Estimated by a model fitted to DFT

ML-predicted r2SCAN+rVV10 predicts that a Be(0001)/Sr-terminated SrHfO3(010) (orthorhombic perovskite type) stack (remark: this method failed a lab check: a work of adhesion's change between two substrates) has a work of separation (WoS) of 1.01 J m-2. ML-predicted r2SCAN+rVV10 gives an Al(001)/TaSi2(10−11) (C40 type) stack (remark: this method has passed no lab check, and failed one on pairs that react) a work of separation (WoS) of 2.63 J m-2. ML-predicted r2SCAN+rVV10 gives a Ru(0001)/B-terminated MgB2(0001) (aluminium diboride type) stack (remark: this method has passed no lab check, and failed one on pairs that react) a work of separation (WoS) of 5.67 J m-2. ML-predicted r2SCAN+rVV10 gives a cubic RuAl(111)/cubic LaCd(111) junction a work of interfacial separation of 3.76 J m-2. ML-predicted r2SCAN+rVV10 gives Pm-3m Ti3AlN(100) on Cmcm ScGe(001) a work of interfacial separation of 2.5 J m-2. ML-predicted r2SCAN+rVV10 gives an Au(111)/NbSi2(0001) (C40 type) stack (remark: this method has passed no lab check, and failed one on pairs that react) a work of separation (WoS) of 2.68 J m-2. ML-predicted r2SCAN+rVV10 gives a hexagonal Ru(0001)/orthorhombic Nb5B6(010) junction a work of interfacial separation of 5.19 J m-2. ML-predicted r2SCAN+rVV10 predicts that P63/mmc Pt2Si3(0001) on R-3m Bi4Se3(0001) has a work of interfacial separation of 1.05 J m-2. ML-predicted r2SCAN+rVV10 gives an α-Ta(110)/orthorhombic Pd2B(101) junction a work of interfacial separation of 4.58 J m-2. ML-predicted r2SCAN+rVV10 predicts that an anti-ThCr2Si2-type Gd2BiO2(101)/tetragonal TiAl3(001) junction has a work of interfacial separation of 1.76 J m-2. ML-predicted r2SCAN+rVV10 predicts that a Zr(0001)/KCl(001) (rock salt type) stack (remark: this method failed a lab check: a work of adhesion's change between two substrates) has a work of separation (WoS) of 0.6 J m-2. ML-predicted r2SCAN+rVV10 predicts that a tetragonal Pd4Se(110)/cubic CaF2(110) junction (remark: this method failed a lab check: work of separation) has a work of interfacial separation of 0.77 J m-2. ML-predicted r2SCAN+rVV10 predicts that Fm-3m Al(110) on P4132 Ta3Al2C(100) has a work of interfacial separation of 3.51 J m-2. ML-predicted r2SCAN+rVV10 predicts that a cubic Si(100)/tetragonal AlGaAs2(112) [zincblende (110)] junction has a work of interfacial separation of 1.57 J m-2. ML-predicted r2SCAN+rVV10 predicts that Pm-3m Ni3Si(110) on P3121 GeO2(10-11) (remark: this method failed a lab check: work of separation) has a work of interfacial separation of 2.51 J m-2. ML-predicted r2SCAN+rVV10 gives a L12 CuAu3(100)/cubic PtSn2(111) junction a work of interfacial separation of 1.99 J m-2.